Ba1 Bi1 Hg1 Rb1 in F-43m, No. 216, bismuth on the barium site, at the chemical potential limit most favorable to the defect by ML-r2SCAN with HSE06 band edges (remark: further charges may be stable) -> E_form at the VBM (q = -1) 2.14 eV
Ga1 Te1 in C2/m, No. 12, nitrogen atom occupying a tellurium lattice site, at the chemical potential limit most favorable to the defect by ML-r2SCAN+rVV10 with HSE06 band edges (remark: further charges may be stable) -> E_form at the VBM (q = -1) 2.63 eV
S1 Se5 in C2, No. 5, hydrogen atom occupying a selenium lattice site, at the chemical potential limit most favorable to the defect by ML-r2SCAN+rVV10 with HSE06 band edges (remark: further charges may be stable) -> E_form at the VBM (q = -1) 2.39 eV
double perovskite Ba2InTaO6, lanthanum atom occupying a barium lattice site, at the chemical potential limit most favorable to the defect by ML-r2SCAN with HSE06 band edges (remark: further charges may be stable) -> E_form at the VBM (q = -1) 6.86 eV
Ag2 Cd1 S2 Se2 Sn1 in Fmm2, No. 42, actinium atom occupying a tin lattice site, at the chemical potential limit most favorable to the defect by ML-r2SCAN+rVV10 with HSE06 band edges (remark: further charges may be stable) -> E_form at the VBM (q = -1) 2.57 eV
L-Mg2NF, aluminum atom occupying a magnesium lattice site, at the chemical potential limit most favorable to the defect by ML-r2SCAN with HSE06 band edges (remark: further charges may be stable) -> E_form at the VBM (q = -1) 6.19 eV
SiSeS in C2/m, N on S's site, in the growth that favours it most by ML-r2SCAN+rVV10 with HSE06 band edges (remark: further charges may be stable) -> E_form at the VBM (q = -1) 3.98 eV
O7 Sc2 Si2 in C2/m, No. 12, aluminum atom occupying a silicon lattice site, at the chemical potential limit most favorable to the defect by ML-r2SCAN with HSE06 band edges (remark: further charges may be stable) -> E_form at the VBM (q = -1) 3.40 eV